Approximate values from a learned model for real and hypothetical materials.

[ML-r²SCAN+U shifted to the HSE06 gap] scandium molybdenum oxide Sc₅Mo₂O₁₂ (C2, No. 5): refractive index at 589 nm = 2.32
[ML-r²SCAN+U shifted to the HSE06 gap] BiNiF5 (C2/c): refractive index at 589 nm = 1.66
[ML-r²SCAN+U shifted to the HSE06 gap] barium iron hafnium oxide Ba₃Fe₁₀HfO₂₀ (P2₁/c, No. 14): refractive index at 589 nm = 2.13
[ML-r²SCAN shifted to the HSE06 gap] bismuth indium tantalum oxide BiInTa₂O₈ (P2/c, No. 13): refractive index at 589 nm = 2.26
[ML-r²SCAN+rVV10 shifted to the HSE06 gap] Ba₄Ga₂BiSbTe₁₀ (P4mm, No. 99): refractive index at 589 nm = 4.05
[ML-r²SCAN+rVV10 shifted to the HSE06 gap] C17H15ClO4 (P1): refractive index at 589 nm = 1.81
[ML-r²SCAN+rVV10 shifted to the HSE06 gap] FrAs2 (C2/m): refractive index at 589 nm = 3.24
[ML-r²SCAN+U shifted to the HSE06 gap] yttrium nickel technetium oxide YNiTcO₆ (P312, No. 149): refractive index at 589 nm = 3.16
[ML-r²SCAN+rVV10 shifted to the HSE06 gap] C14H18Cl6Se2O2 (P-1): refractive index at 589 nm = 1.87
[ML-r²SCAN+U] ClSc₂O₆ (C2/m, No. 12): refractive index at 589 nm = 2.19
[ML-r²SCAN+rVV10 shifted to the HSE06 gap] NaCdInBr6 (P312): refractive index at 589 nm = 1.98
[ML-r²SCAN+rVV10 shifted to the HSE06 gap] Cs₂CeI₂Cl₄ (I4/mmm, No. 139): refractive index at 589 nm = 2.07
[ML-r²SCAN+rVV10 shifted to the HSE06 gap] K₂Rb₂Mg₂ICl₇ (Cc, No. 9): refractive index at 589 nm = 1.65
[ML-r²SCAN+U shifted to the HSE06 gap] Sn₂Mn₃Ti(PO₄)₆ (P1, No. 1): refractive index at 589 nm = 1.84
[ML-r²SCAN shifted to the HSE06 gap] barium strontium gallium oxide BaSr₃Ga₈O₁₆ (P6̄2c, No. 190): refractive index at 589 nm = 1.81
[ML-r²SCAN+U shifted to the HSE06 gap] K₂USO₆ (Fmm2, No. 42): refractive index at 589 nm = 1.78